Machine-learning estimates, not calculations

formula & symmetry & system & theory & energy lowering upon pairing, Cr_i(+1) + H_i(+1) → Cr_i–H_i(+2) [eV] \\
\hline
4H-SiC & P63mc & Cr interstitial next to an extra, interstitial H atom & ML-estimated HSE06 & 0.27 \\